Machine-learning estimates for real and hypothetical materials (not simulated directly).

scandium indium chromium oxide (ScIn₂CrO₆) in R3, rhombohedral by ML-r2SCAN+U -> electron mass (in the ab plane) 0.4 m_e
titanium zinc carbide (Ti₃Zn₃C) in Fd3̄m, cubic by ML-r2SCAN -> least unscreened plasma energy over polarisations 1.6 eV
MgGa2Te4 in Pc by ML-r2SCAN and HSE06 -> largest harvesting figure 0.1 GPa
In5AsP4 in P-4m2 by ML-r2SCAN+rVV10 -> predicted least direct gap 0.8 eV